These calculated values have been blurred a little, so none is exact

rock-salt MgO, N_O-V_O complex by approximate HSE06 → +2/+1 level below the conduction band minimum 4.99 eV
monoclinic ZrO2 [P21/c], one Si atom in place of a host Zr atom in the first coordination shell of a single Cl atom replacing O by approximate HSE06 (remark: the host may rearrange around Cl_O–Si_Zr(+3)) → ε(+3/+1) − E_V 0.52 eV
α-Al2O3, Ti-on-Al substitution paired with one Ca atom in place of a host Al atom at nearest-neighbour distance by approximate HSE06 → position of the +2/+1 level above the VBM 0.02 eV
La2O3, +2 state of diffusing Ca interstitials, hexagonal by approximate r2SCAN → energy barrier for diffusion (excluding formation) (within the (0 0 1) plane) 1.82 eV
HfSiO4 [I41/amd], Ti on Hf's site next to interstitial H by approximate HSE06 → pair binding energy (Ti_Hf(-1) + H_i(-1) → Ti_Hf–H_i(-2)) -0.11 eV
β-Ga2O3, substitutional Fe on the Ga sublattice beside C in place of one O atom by approximate HSE06 → association energy for C_O(+1) + Fe_Ga(0) → C_O–Fe_Ga(+1) 0.52 eV
4H-SiC, Ga_Si-C_i complex by approximate HSE06 → binding energy (positive if they attract) (Ga_Si(-1) + C_i(0) → Ga_Si–C_i(-1)) 0.38 eV
HfZrO4 [Pc], nearest-neighbor pair of an Y atom occupying a Hf site and substitutional N on the O sublattice, an ordered alloy by approximate HSE06 → binding energy of the +2 complex 0.58 eV
monoclinic HfO2 [P21/c], substitutional C on the O site adjacent to C occupying one O site by approximate HSE06 (remark: a level of C_O–C_O may be missing) → -1/-2 level relative to the VBM 4.19 eV
α-quartz SiO2, extra Cu atom between lattice sites immediately neighbouring one Ga atom in place of a host Si atom by approximate HSE06 → association energy for Ga_Si(0) + Cu_i(+1) → Ga_Si–Cu_i(+1) 2.94 eV
cuprite Cu2O, vacant O site and the O vacancy on neighbouring sites by approximate HSE06 → binding energy with the Fermi level at the conduction band's bottom 0.2 eV
rhombohedral LiTaO3, interstitially diffusing Pd carrying total charge 0 by approximate r2SCAN (remark: In r2SCAN a form with the displaced host atom further from the guest, or the host further rearranged, lies up to 0.4 eV below the lowest compact form) → hopping barrier for long-range diffusion (within the (0 0 1) plane) 0 eV
zircon (ZrSiO4), Y substituting for Zr directly beside the La_Zr substitutional defect by approximate HSE06 (remark: a lower state of La_Zr–Y_Zr(+1) may be missing) → binding energy (attraction positive) for La_Zr(+1) + Y_Zr(0) → La_Zr–Y_Zr(+1) 0.29 eV
antiferrodistortive SrTiO3, Nb_Ti-H_i pair by approximate HSE06 (remark: sensitive to the host's soft mode; the perfect host can distort, which the reference lacks) → neutral complex dissociation energy -0.34 eV
zinc-blende ZnS, interstitial H next to interstitial H by approximate HSE06 → pair binding energy (H_i(+1) + H_i(+1) → H_i–H_i(+2)) -0.75 eV
bixbyite In2O3 [Ia-3], Al_In-N_O pair by approximate HSE06 → binding energy of the -1 complex -0.37 eV